Estimates for ideal, clean interfaces

| compound | functional | remark | work of separation [J/m²] |
|---|---|---|---|
| fcc nickel(110) on top of tetragonal zirconia(001) | estimated r²SCAN+rVV10 | this method failed a lab check: work of separation | 1.8 |
| tetragonal iron palladium (101) on top of rhombohedral alumina(0001) | estimated r²SCAN+rVV10 | this method failed a lab check: work of separation | 1.5 |
| AgMg(110) on B-ended TiB2(0001) (aluminium diboride structure) | estimated r²SCAN+rVV10 | this method has passed no lab check, and failed one on pairs that react | 3.1 |
| Pm-3m NiAl(111) on Fm-3m Rh2P(111) | estimated r²SCAN+rVV10 | - | 4.4 |
| tetragonal Si₃Ge(112) [diamond structure (110)] on top of cubic SrN₂O₆(110) | estimated r²SCAN+rVV10 | - | 1 |
| rhombohedral molybdenum disulfide (0001) on top of hexagonal gallium nitride (112̄0) | estimated r²SCAN+rVV10 | - | 0.4 |
| tetragonal tin(110) on top of orthorhombic phosphorus pentoxide (100) | estimated r²SCAN+rVV10 | this method failed a lab check: work of separation | 0.2 |
| calcium(001) coating on layered boron nitride-type boron nitride (0001) | estimated r²SCAN+rVV10 | this method failed its lab check | 0.2 |
| cubic lanthanum antimonide (100) on top of cubic gallium nitride (110) | estimated r²SCAN+rVV10 | this method failed a lab check: work of separation | 1.8 |
| hexagonal Ti₂InN(0001) on top of C15 ZrW₂(110) | estimated r²SCAN+rVV10 | - | 4.4 |
| hexagonal YGa₂(0001) on top of rhombohedral aluminum fluoride (011̄2) | estimated r²SCAN+rVV10 | this method failed a lab check: work of separation | 1.3 |
| Pm-3m Sr3SnO(100) on C2/m Lu2Si2O7(110) | estimated r²SCAN+rVV10 | this method failed a lab check: work of separation | 1 |